Rough figures, taken from calculations and perturbed at random.

The approximate DFT (r2SCAN) vacancy formation energy for vanadium migration by the vacancy mechanism in Ru (P63/mmc, hcp, on Ru's site, paired with a vacancy of Ru) is 2.72 eV.
Going by approximate r2SCAN with HSE06 band edges, the electron injection barrier for CdZnTe2(001) contacted by titanium nitride (remark: this method failed a lab check: a barrier's change between two contacts on one III–V crystal; this method failed a lab check: a barrier's change between two nitrides or other such compounds on Si or Ge) should be about 0.79 eV.
[approximate hybrid DFT (HSE06)] The complex binding energy (isolated defects minus complex) for neutral defects for P on Ge's site next to P on Ge's site in zinc-blende SiGe (F-43m, an ordered alloy) (remark: P_Ge–P_Ge(0) can rearrange into a lower defect; P_Ge–P_Ge can rearrange into a lower defect) is -0.08 eV.
Q: What is the approximate DFT (r2SCAN) (0/−2) CTL above the VBM for the La_Hf-Y_Hf associate in ferroelectric orthorhombic HfO2? A: about 0.16 eV.
With the approximate DFT (r2SCAN) functional, the highest solute-jump saddle-point energy E_sp for migration of the Be_Zn–V_Zn pair in ZnTe (2- charge state) works out to about 1.83 eV.
Modelling Ru hopping between interstitial positions in cuprite Cu2O (1+ charge state, unpaired electrons: 3) (remark: The search reached its limit of time before it had tried every likely hop, so a lower path is likelier than usual; The lowest form's or the saddle's largest moves, in the smaller cell and then in HSE06, add up to over 0.8 Å, so HSE06's value is less sure) with approximate DFT (r2SCAN), one finds that the 3D migration barrier is 0.98 eV.
If approximate r2SCAN (Ansatz, on VASP's structure) is used for interstitial P in the amorphous film of an a-Ti0.50Si0.50/Si contact (site 3, 4 Ti and 4 Si neighbors, sample 17), the resulting energy of segregation from the bulk is about -0.82 eV.
If approximate hybrid DFT (HSE06) is used for Cu hopping between interstitial positions in 4H-SiC (1+ charge state), the resulting 3D migration barrier is about 2.11 eV.
What does approximate DFT (r2SCAN) give for the strongest segregation energy of Ag solute in Ir at 850 K? -0.82 eV.
The short answer is that the approximate DFT (r2SCAN) E_mig along [0 0 1] for Sb hopping between interstitial positions in zircon-type ZrSiO4 (1- charge state) is about 0.2 eV.
For a system consisting of migration of the Re_Mo–V_Mo pair in Mo, the approximate DFT (r2SCAN) E_a for diffusion is 5.10 eV.
The approximate hybrid DFT (HSE06) complex binding energy (isolated defects minus complex) for neutral defects for the As_N-C_Ga associate in GaN (remark: As_N–C_Ga(+1) can rearrange into a lower defect; As_N–C_Ga can rearrange into a lower defect) is about 1.54 eV.
Note on the B_Ga-Be_i associate in GaN: complex binding energy (isolated defects minus complex) for neutral defects with approximate hybrid DFT (HSE06) is about 1.32 eV.
If approximate DFT (r2SCAN) is used for the F_O-Y_Hf associate in monoclinic HfO2 (P2_1/c, no. 14), the resulting lowest energy found at a separation of 4.98 Å relative to the nearest-neighbor pair (charge state 0) is about 0.57 eV.
The approximate r2SCAN (VASP, relaxed) result for the Φ_Bn shift of P for Si in the film (site 2, with 1 Ti, 2 Ge and 2 Si as neighbours) at a contact of amorphous Ti0.50(Si,Ge)0.50 on Si0.5Ge0.5, sample 15 is -0.2 eV.
Within approximate DFT (r2SCAN), the (0 0 1) in-plane migration barrier for Sn hopping between interstitial positions in rhombohedral YOF (4+ charge state) (remark: The r2SCAN search in the smaller supercell gave a path whose top lies 0.7 eV above this path's highest saddle in that same cell; In r2SCAN a form with the displaced host atom further from the guest, or the host further rearranged, lies up to 0.1 eV below the lowest compact form; In r2SCAN the search met a form with two or more host atoms on other elements' sites, 3.7 eV under the path's top; The r2SCAN search in 96 sites also met a path whose top is at only about 2.3 eV; The lowest form's or the saddle's largest moves, in the smaller cell and then in HSE06, add up to over 0.8 Å, so HSE06's value is less sure) comes to about 2.99 eV.
For the Ga_Si-Mg_Si associate in alpha-quartz SiO2 (P3_221, no. 154), the approximate hybrid DFT (HSE06) acceptor ionization energy (0/−1) is about 2.57 eV.
Result for a vacancy of Ga next to interstitial H in zinc-blende GaAs (F-43m) (remark: v_Ga–H_i can rearrange into a lower defect; v_Ga can rearrange into a lower defect), approximate hybrid DFT (HSE06) level, complex binding energy (isolated defects minus complex) for neutral defects: 2.6 eV.
